## trigonal RaBPO₅ (space group P3₂21)
ML-r2SCAN results
vibrational free energy (200 K): 86 meV/atom

## orthorhombic Cs₂BiF₅ (space group Pnma)
ML-r2SCAN+U results
vibrational free energy (200 K): -3 meV/atom

## TiCoSi (space group P-62m)
ML-r2SCAN results
vibrational free energy (200 K): 38 meV/atom

## orthorhombic Ba₄OI₆ (space group Imm2)
ML-r2SCAN results
vibrational free energy (200 K): -30 meV/atom

## rhombohedral K₆B₁₃H₁₂I₇ (space group R3̄m)
ML-r2SCAN results
vibrational free energy (200 K): 109 meV/atom

## orthorhombic Y₃Zr₂Sc₁₀Ru₄₅ (space group Immm)
ML-r2SCAN results
vibrational free energy (200 K): 8 meV/atom

## tetragonal CoNi₅Rh₂ (space group I4/mmm)
ML-r2SCAN results
vibrational free energy (200 K): 20 meV/atom

## SrTe2O6 (space group P-31m)
ML-r2SCAN results
vibrational free energy (200 K): 50 meV/atom

## tetragonal Sr₂TeF₂ (space group I4/mmm)
ML-r2SCAN results
vibrational free energy (200 K): 6 meV/atom

## monoclinic ordered ZnSiAs₁.₅P₀.₅ (space group C2)
ML-r2SCAN results
vibrational free energy (200 K): 25 meV/atom

## tetragonal RbTl₇Ge₄Se₁₂ (space group P4/mmm)
ML-r2SCAN+rVV10 results
vibrational free energy (200 K): -27 meV/atom

## Li2SnTe3 (space group P42/nnm)
ML-r2SCAN results
vibrational free energy (200 K): -10 meV/atom

## tetragonal Zn₂CoSbO₆ (space group I4/mmm)
ML-r2SCAN+U results
vibrational free energy (200 K): 54 meV/atom

## ScOF3 (space group P41)
ML-r2SCAN+U results
vibrational free energy (200 K): 43 meV/atom

## Zn2GaTaO6 (space group P21/c)
ML-r2SCAN results
vibrational free energy (200 K): 53 meV/atom

## tetragonal Y₂MnO₄(BiO₄) (space group I4̄m2)
ML-r2SCAN+U results
vibrational free energy (200 K): 51 meV/atom